# Approximate values from a learned model for materials that may not exist (not calculations)

With ML-r2SCAN, we obtain for orthorhombic VRhIrZn (No. 25) an estimated band gap Eg of 0.00 eV. Calculations on a (110)-oriented surface of cubic YPtPb (No. 216) with an ML model of the study of adsorption in HSE06 (starting from r²SCAN's structures) yield a HSE06 ΔE_ads(H) of -0.54 eV. With ML-HSE06, we obtain for non-crystalline silicon aluminum titanium oxide (Al/(Si+Al+Ti) = 0.39, Ti/(Si+Al+Ti) = 0.09) (remark: a learned potential made the glass) an estimated band gap (tail states included) of 4.53 eV. Calculations on a (110)-oriented surface of tetragonal MgAg2 (No. 139) with ML-r2SCAN yield an E_vac − EF of 4.13 eV. With an ML model of the study of a defect (r²SCAN+rVV10, against HSE06's band edges), we obtain for a Li dopant on a Be site in tetragonal Be5Sb2Te4 (No. 141) (remark: further charges may be stable) a ΔHf of the defect at EF = E_VBM + Eg/2 in its most favorable growth limit of 0.19 eV. Calculations on a (010)-oriented surface of triclinic CuInF5 (No. 2) (from the bulk band edges) with ML-r2SCAN yield a VBM depth below vacuum of 8.13 eV. With ML-HSE06, we obtain for Ti vacancy in AgCrTi2O6 (C2/c) (remark: further charges may be stable) a donor level (0/+) above Ev of 0.48 eV. With ML-PBEsol + spin-orbit coupling, we obtain for tetragonal HfAu (No. 129) a bulk resistivity at room temperature of 17.5 μΩ·cm. With ML-r2SCAN, we obtain for non-crystalline S-Ga-Sb (23 at.% Ga and 14 at.% Sb, balance S) (remark: a learned potential made the glass) a DC dielectric constant of 14.1. With ML-r²SCAN+rVV10 with HSE06 band edges, we obtain for an orthorhombic As2O5 (110)/hexagonal MoTe2 (0001) stack, lattice match 2 a barrier height for holes going from As2O5 to MoTe2 of -2.82 eV. With ML-r2SCAN, we obtain for amorphous Sr50Ti28Al22 oxide (remark: a learned potential made the glass) an E_form of -3.18 eV atom⁻¹. With ML-r2SCAN, we obtain for trigonal ordered Mg2.5Zn0.5SbAs (No. 156) a shear modulus μ of 24.3 GPa.